These calculated values have been blurred a little, so none is exact

Crystal, Space group, Case, Theory, Result
diamond cubic Si, Fd-3m, Ge_Si-Zn_Si pair, approximate HSE06, complex binding energy with E_F at mid-gap 0.26 eV
α-quartz SiO2, P3221, complex of an As atom occupying a Si site and a Sn atom occupying a Si site, approximate HSE06, binding energy (positive if they attract) (Fermi level at mid-gap) 0.57 eV